Values estimated by a neural network for materials that may not exist (not calculations).

When Rh₂Pt₂Zn in Immm is calculated with ML-r²SCAN, the α_s (opaque sample) is 26 %.

We ran ML-r2SCAN+rVV10 on I₁₄H₂₄Br₁₂MnN₈Nb₆ in Fm3̄m and found that its energy separation to the next conduction band of the same spin is 0.0 eV.

When Mg2Zn3Te5 in C2 is calculated with ML-r²SCAN, the magnetic moment per atom is 0.00 μB/atom.

We ran ML-r²SCAN on RhS₂O₅ in C2 and found that its stiffness coefficient c33 is 70 GPa.

We ran ML-r²SCAN on Nb₃CrNi₁₂ in P4/mmm and found that its bulk resistivity times mean free path along the axis where the product is largest is 59 ×10⁻¹⁶ Ω m².

We ran ML-r2SCAN+rVV10 on Cs₆InCl₅ in C2/m and found that its V/N is 43 A^3/atom.

When Ti₆PtAs₂ in P6̄2m is calculated with ML-r²SCAN, the −Re(ε)/Im(ε) at a wavelength of 633 nm is 0.2.

When Co₃B (tricobalt boride) in Pnma is calculated with ML-r²SCAN, the stiffness coefficient c33 is 390 GPa.